A fitted model's guesses for real and hypothetical materials (not first-principles results):

At the ML-PBEsol level, the (11$\bar{2}$0) Mo$_{2}$SiAs surface [No. 187] shows a surface energy σ of 2.4 J/m^2.

According to ML-r2SCAN+rVV10, quasi-harmonic to first order, iron gold nitride (Fe₂AuN₃) [Cmc2₁, No. 36] has a r²SCAN orientation-averaged coefficient of linear thermal expansion at 300 K of 4 10⁻⁶/K.

At the ML-r2SCAN level, BaZrTeO$_{6}$ [No. 149] shows a κ$_{L}$ (avg., isotopically pure, 300 K, r2SCAN-BTE) of 4 W/m·K.

According to ML-r2SCAN, Th$_{12}$Be$_{4}$Sb$_{3}$N$_{9}$ [No. 13] has an E$_{f}$ of -1.4 eV atom⁻¹.

At the ML-r2SCAN+rVV10 with HSE06 band edges level, a LiCoO₂(0001)/CaNb₂O₆(100) stack shows a valence band offset (LiCoO$_{2}$ relative to CaNb$_{2}$O$_{6}$) of 1.5 eV.

According to ML-r2SCAN+rVV10, Fm-3m PrH2(111) on P4/nmm BaZrN2(001) (remark: this method failed a lab check) has an ideal work of separation (W$_{sep}$) of 0.6 J/m^2.

At the ML-r2SCAN+rVV10 level, the Cd(10$\bar{1}$0)/ML InSe junction shows an unrelaxed work of adhesion of 0.3 J/m^2.

According to ML-r2SCAN+rVV10, the (061) facet of yttrium copper telluride (Y$_{4}$CuTe$_{3}$) [No. 65] has an E$_{vac}$ − E$_{F}$ of 3.3 eV.

At the ML model of a dielectric-dependent hybrid + spin-orbit coupling level, β-Al0.25In0.25Ga1.5O3/β-Al1.25In0.5Ga0.25O3 on β-Al0.75Ga1.25O3(001) (remark: this method failed a lab check) shows a valence band offset (β-Al$_{0.25}$In$_{0.25}$Ga$_{1.5}$O$_{3}$ relative to β-Al$_{1.25}$In$_{0.5}$Ga$_{0.25}$O$_{3}$) of 0.1 eV.

At the ML-r2SCAN with HSE06 band edges level, Be5Au on AlGaAs2(110) (remark: this method failed a lab check) shows a Φ$_{Bn}$ of 0.9 eV.

At the ML-r2SCAN+rVV10 level, the Mo(110)/ML WSSe (Se side down) junction shows an unrelaxed work of adhesion of 1.3 J/m^2.

At the ML-HSE06 level, P vacancy in CaAgP [P21/m] (remark: further charges may be stable) shows a charge-state transition level (0/-) referenced to the VBM of 0.4 eV.

According to ML-r2SCAN+U, cesium uranium iodide (CsUI$_{5}$) [No. 15] has an estimated bandgap of 1.4 eV.

According to ML-r2SCAN+rVV10, C$_{32}$H$_{36}$B$_{2}$ [No. 2] has an effective hole mass of 7 m0.

According to ML-r2SCAN, sodium molybdenum sulfide (NaMo$_{6}$S$_{8}$) [No. 148] has an E$_{f}$ of -0.9 eV atom⁻¹.

At the ML-r2SCAN+rVV10 level, a stack of two LuOBr monolayers (remark: this method failed a lab check) shows a work of adhesion (W$_{ad}$) of 0.27 J/m^2.